Surrogate-model predictions

cuprite (Cu2O), Mo_Cu-N_O pair
functional: surrogate HSE
binding energy of the complex for Mo_Cu⁺¹ + N_O⁻¹ ⇌ (Mo_Cu–N_O)⁰ (positive = bound): 1.02 eV